Approximate values from a learned model for known or invented materials (not calculations):

AlNbO4 (P2_12_12, orthorhombic) by ML-r2SCAN -> high-frequency dielectric constant 4.90
CsAgB2Cl8 (P-3) by ML-r2SCAN+rVV10 -> electron band mass 0.69 m0